Calculated results with some random noise added

formula	space group	system	method	remark	result
rhombohedral LaAlO<sub>3</sub>	-	N replacing O neighboring a vacancy on the Al sublattice	approximate HSE06	-	transition level ε(3−/4−) measured from the VBM 2.93 eV
α-GaN	-	As replacing N neighboring a Ga self-interstitial	approximate HSE06	-	transition level ε(3+/+) measured from the VBM 1.66 eV
monoclinic ZrO<sub>2</sub>	P2<sub>1</sub>/c	Ti replacing Zr neighboring Y replacing Zr	approximate HSE06	-	transition level ε(−/2−) measured from the VBM 4.22 eV
alpha-quartz GeO<sub>2</sub>	P3<sub>1</sub>21	Al replacing Ge neighboring P replacing Ge	approximate HSE06	the host may rearrange around Al_Ge–P_Ge(-2); Al_Ge–P_Ge(-2) may not be converged; at or just beyond a band edge in HSE06	transition level ε(0/2−) measured from the VBM 5.41 eV
2H-AlN	-	Ga replacing Al neighboring Li replacing Al	approximate HSE06	-	transition level ε(+/0) measured from the VBM 0.41 eV
zinc-blende Si<sub>0.5</sub>Ge<sub>0.5</sub>	-	silicon divacancy, ordered alloy	approximate HSE06	v_Si–v_Si(+1) can rearrange into a lower defect; v_Si–v_Si(0) can rearrange into a lower defect; v_Si–v_Si can rearrange into a lower defect	transition level ε(+/0) measured from the VBM 0.37 eV
HfZrO4	Pc	Ga on Hf's site next to Ta on Hf's site, an ordered alloy	approximate HSE06	the host may rearrange around Ga_Hf–Ta_Hf(+2)	transition level ε(2+/+) measured from the VBM 0.34 eV
α-quartz SiO<sub>2</sub>	-	Hf replacing Si neighboring a K interstitial	approximate HSE06	the host may rearrange around Hf_Si–K_i(-1)	transition level ε(+/−) measured from the VBM 5.95 eV
α-Ge	-	substitutional N neighboring a H interstitial	approximate HSE06	N_Ge–H_i(-1) may not be converged	acceptor ionization energy (0/−) 1.75 eV
B1 MgO	-	Al replacing Mg neighboring N replacing O	approximate HSE06	-	transition level ε(+/0) measured from the VBM 1.35 eV
wurtzite ZnO	-	F replacing O neighboring a vacancy on the Zn sublattice	approximate HSE06	-	transition level ε(+/0) measured from the VBM 0.31 eV
m-HfO<sub>2</sub>	-	La replacing Hf neighboring a H interstitial	approximate HSE06	the host may rearrange around La_Hf–H_i(+2)	transition level ε(2+/+) measured from the VBM 0.03 eV
c-Si	-	lattice vacancy neighboring a F interstitial	approximate HSE06	-	transition level ε(+/0) measured from the VBM 0.69 eV
α-Al<sub>2</sub>O<sub>3</sub>	-	Zn replacing Al neighboring a H interstitial	approximate HSE06	-	transition level ε(+/0) measured from the VBM 0.74 eV
beta-Si<sub>3</sub>N<sub>4</sub>	-	C replacing Si neighboring O replacing N	approximate HSE06	-	transition level ε(−/2−) measured from the VBM 4.58 eV
3C-SiC	-	N replacing C neighboring a vacancy on the C sublattice	approximate HSE06	-	transition level ε(2+/+) measured from the VBM 1.45 eV
Si<sub>2</sub>N<sub>2</sub>O	Cmc2<sub>1</sub>	O antisite on the N site neighboring a vacancy on the Si sublattice	approximate HSE06	O_N–v_Si can rearrange into a lower defect	transition level ε(+/0) measured from the VBM 1.66 eV
C-type Sc<sub>2</sub>O<sub>3</sub>	-	N replacing O neighboring N replacing O	approximate HSE06	the host may rearrange around N_O–N_O(+4)	transition level ε(4+/3+) measured from the VBM 1.06 eV
HfSiO4	I41/amd	Si on Hf's site next to a vacancy of Hf	approximate HSE06	-	transition level ε(−/2−) measured from the VBM 1.97 eV
hexagonal La<sub>2</sub>O<sub>3</sub>	-	Al replacing La neighboring a vacancy on the La sublattice	approximate HSE06	the host may rearrange around Al_La–v_La(-1); Al_La–v_La can rearrange into a lower defect	transition level ε(−/3−) measured from the VBM 1.3 eV
zircon-type ZrSiO<sub>4</sub>	-	P replacing Si neighboring a vacancy on the Si sublattice	approximate HSE06	the host may rearrange around P_Si–v_Si(+3); P_Si–v_Si(+3) has rearranged away from the named sites; the host may rearrange around P_Si–v_Si(+2); P_Si–v_Si can rearrange into a lower defect; a lower state of P_Si–v_Si(+2) may be missing; a lower state of P_Si–v_Si(+3) may be missing	transition level ε(3+/2+) measured from the VBM 0.71 eV
cubic Y<sub>2</sub>O<sub>3</sub>	Ia-3	Zr replacing Y neighboring a vacancy on the O sublattice	approximate HSE06	-	transition level ε(3+/2+) measured from the VBM 3.09 eV
β-Ga<sub>2</sub>O<sub>3</sub>	-	Al replacing Ga neighboring a Ga self-interstitial	approximate HSE06	-	transition level ε(3+/+) measured from the VBM 3.71 eV
2H-MoS<sub>2</sub>	-	Nb replacing Mo neighboring a vacancy on the S sublattice	approximate HSE06	-	transition level ε(−/2−) measured from the VBM 1.12 eV